Surrogate-model predictions

1. Cmc21 BaMgF4(010) on R-3c AlF3(10-14): estimated r2SCAN+rVV10 ideal work of separation 0.9 J/m^2
2. Sb(0001)/Ag(111) interface: estimated r2SCAN+rVV10 ideal work of separation 1 J/m^2
3. W2B(101) (CuAl2 structure)–Ir(111) interface: estimated r2SCAN+rVV10 (remark: this method has passed no lab check, and failed one on pairs that react) ideal work of separation 5.6 J/m^2
4. O-terminated PtCoO2(0001) (delafossite structure)–Pt3Sn(111) interface: estimated r2SCAN+rVV10 (remark: this method has passed no lab check, and failed one on pairs that react) ideal work of separation 2.7 J/m^2
5. VFeSb(100)/KTaO3(110) interface: estimated r2SCAN+rVV10 ideal work of separation 1.4 J/m^2
6. Mo3Te4(10-11)/cubic C(100) interface: estimated r2SCAN+rVV10 (remark: this method failed a lab check: work of separation) ideal work of separation 1.2 J/m^2
7. Pnma LaGaO3(100) on Pnma CaSnO3(100): estimated r2SCAN+rVV10 ideal work of separation 3.2 J/m^2
8. LaInO3(100)/NaCl(100) interface: estimated r2SCAN+rVV10 ideal work of separation 0.5 J/m^2
9. Fd-3m YNi2(110) on I-42m Cu2ZnSiTe4(110): estimated r2SCAN+rVV10 (remark: this method failed a lab check: work of separation) ideal work of separation 2.3 J/m^2
10. HgF2(100)/CaO(100) interface: estimated r2SCAN+rVV10 ideal work of separation 1.4 J/m^2
11. TmMg(100)/tetragonal BaTiO3(100) interface: estimated r2SCAN+rVV10 (remark: this method failed a lab check: work of separation) ideal work of separation 3.2 J/m^2
12. NbAs2(20-1)/TiAl3(001) interface: estimated r2SCAN+rVV10 ideal work of separation 3 J/m^2
13. I4/m Ti5Se4(110) on P-3m1 SrMg2As2(10-11): estimated r2SCAN+rVV10 (remark: this method failed a lab check: work of separation) ideal work of separation 0.7 J/m^2
14. V2AlC(0001)/TiSi2(010) (Fddd) interface: estimated r2SCAN+rVV10 ideal work of separation 4.6 J/m^2
15. V3Ge(110)/ZnF2(110) interface: estimated r2SCAN+rVV10 (remark: this method failed a lab check: work of separation) ideal work of separation 2 J/m^2
16. AlAs(111)B/ZnSe(111)A interface: estimated r2SCAN+rVV10 ideal work of separation 2.1 J/m^2
17. Li(100)/NaYS2(10-14) interface: estimated r2SCAN+rVV10 (remark: this method failed a lab check: work of separation) ideal work of separation 0.7 J/m^2
18. Pd4S(110)/Ir(111) interface: estimated r2SCAN+rVV10 ideal work of separation 4 J/m^2
19. P42/n Nb3Si(110) on Pm-3m MgPd(110): estimated r2SCAN+rVV10 ideal work of separation 3.2 J/m^2
20. Cmc21 K2Se3(110) on Fm-3m NaI(100): estimated r2SCAN+rVV10 ideal work of separation 0.2 J/m^2
21. Bi(0001)/Bi2O2Te(101) interface: estimated r2SCAN+rVV10 (remark: this method failed a lab check: work of separation) ideal work of separation 0.4 J/m^2
22. Sc2C(01-11)/PbI2(0001) interface: estimated r2SCAN+rVV10 (remark: this method failed a lab check: work of separation) ideal work of separation 1 J/m^2
23. YGe(010)/Ru(0001) interface: estimated r2SCAN+rVV10 ideal work of separation 3.5 J/m^2
24. Fm-3m Pt(100) on Cmcm CaAg(001): estimated r2SCAN+rVV10 ideal work of separation 3.7 J/m^2
25. Ag3Sn(100)/Ta5N6(0001) interface: estimated r2SCAN+rVV10 ideal work of separation 2.2 J/m^2
26. P42/mnm MoO2(001) on I-42m NiSi3P4(102): estimated r2SCAN+rVV10 (remark: this method failed a lab check: work of separation) ideal work of separation 1.3 J/m^2
27. Fm-3m GdSb(100) on Pm-3m TlCl(100): estimated r2SCAN+rVV10 (remark: this method failed a lab check: work of separation) ideal work of separation 0.6 J/m^2
28. orthorhombic BiVO4(010)/4H SiC(11-20) interface: estimated r2SCAN+rVV10 ideal work of separation 2.9 J/m^2
29. MnAl(001)/SrMg2Bi2(10-11) interface: estimated r2SCAN+rVV10 (remark: this method failed a lab check: work of separation) ideal work of separation 1.1 J/m^2
30. P63/mmc PtSb(10-10) on F-43m NiMnSb(111): estimated r2SCAN+rVV10 ideal work of separation 2.3 J/m^2
31. IrGe4(0001)/NbSe2(0001) interface: estimated r2SCAN+rVV10 ideal work of separation 1.2 J/m^2
32. CoGe(001)/TaB2(0001) interface: estimated r2SCAN+rVV10 ideal work of separation 4.3 J/m^2